Estimates for ideal, clean interfaces

| crystal | theory | ideal work of separation (W_sep) [J/m²] |
|---|---|---|
| trigonal BaZnO2(01-12) grown on monoclinic Ga2O3(100) | surrogate r²SCAN+rVV10 | 1.4 |